RbCd2AlPo4 [I-42m] was studied in ML-r2SCAN+rVV10, where its ε_s equals 12.9.
BaAgAuSrSe4 [C2] was studied in ML-r2SCAN and r2SCAN+rVV10, where its ε_s equals 17.0.